Estimates, from a fitted model

Columns: ML-estimated thermal conductivity [W/m·K]; ML-estimated bulk modulus [GPa]; ML-estimated polycrystalline shear modulus [GPa]; ML-estimated enthalpy of formation [eV/atom]; ML-estimated linear expansion coefficient [10⁻⁶ K⁻¹]
Ca3Gd6O20Sc2V2 is 1.62 142 68 -3.52 9.4
SmNiSb is 2.80 89 51 -0.98 12.7
NaLiS is 4.24 36.2 24.4 -1.41 30.4
monoclinic KO8PrW2 (C2/c, #15) is 2.58 98 36.7 -2.70 10.9
Ba3EuS15Sb4V2 is 0.63 32.4 16.1 -1.18 13.6
BiLiOSe is 1.07 61 27.2 -1.19 20.2
Rb3SeH is 1.01 15.7 8.9 -0.87 32.9
CuO4W2 is 3.91 196 72 -1.67 7.4
Fe2Mg16Si2Sn7 is 2.47 54 29.6 -0.24 19.1
MnCo0.03SbAu0.97 is 2.02 71 20.6 -0.17 12.0